Cu4Ni3FeAl8O20 (space group Pm, #6) | ML-r2SCAN+U | site magnetic moment (max.) 3.51 μB
BeCuNiTe3 (space group P3, #143) | ML-DFT (r2SCAN) | site magnetic moment (max.) 0.62 μB
MnOBr (space group P2/m, #10) | ML-r2SCAN+rVV10 | site magnetic moment (max.) 3.43 μB
Tm2SnVO6 (space group P21/c) | ML-r2SCAN+U (remark: 4f moments left out) | site magnetic moment (max.) 2.13 μB